BaCo2Nb2O8 (Cm) was studied in ML-r2SCAN+U (remark: without LO-TO splitting), where its highest zone-center phonon equals 863 cm-1.
Within ML-hybrid DFT (HSE06), a nitrogen-on-oxygen substitution in SrSi<sub>2</sub>O<sub>5</sub> (Pnma) (remark: further charges may be stable) is found to have a transition level above valence band (0/-1) of 2.59 eV.
the CoOCl homobilayer was studied in ML-r2SCAN+rVV10 (remark: this method failed a lab check), where its work of separation equals 0.244 J/m².
Within ML-r2SCAN with HSE06 band edges, Ti3SiC2 on ZnO(10-10) (remark: this method failed a lab check) is found to have an electron barrier of -0.24 eV.
Within ML-DFT (r2SCAN), TaMoGaC (P-3m1) is found to have a resistivity at 300 K of 27.9 μΩ cm.
monolayer PtSe2 on Sn(101) was studied in ML-r2SCAN+rVV10 with HSE06 band edges (remark: this method failed a lab check), where its electron barrier equals 0.73 eV.
amorphous Sr<sub>28.3</sub>Si<sub>16.6</sub>O<sub>41.8</sub>N<sub>13.2</sub> was studied in ML-hybrid DFT (HSE06) (remark: a learned potential made the glass), where its estimated gap with tail states equals 3.36 eV.
Within ML-DFT (r2SCAN), Mo<sub>5</sub>Si<sub>3</sub> on an InP(001) substrate is found to have an interface energy of 1.14 J/m².
Within ML-DFT (r2SCAN), Y<sub>2</sub>Pd<sub>2</sub>O<sub>7</sub> (Fd-3m) (300 K) is found to have an isotopically pure lattice thermal conductivity of 15.5 W/(m K).
Y<sub>5</sub>Mg<sub>16</sub>Cu<sub>5</sub> (Cmcm) was studied in ML-DFT (r2SCAN), where its formation energy equals -0.10 eV/atom.
Within ML-r2SCAN with HSE06 band edges, V3B2 on Si(110), with segregated Ba (remark: this method failed a lab check) is found to have an electron barrier of 0.31 eV.
A vacancy on the oxygen sublattice in BaSr<sub>4</sub>Au<sub>2</sub>O<sub>8</sub> (I4/mmm) was studied in ML-r2SCAN with HSE06 band edges (remark: further charges may be stable), where its transition level above valence band (+1/0) equals 1.32 eV.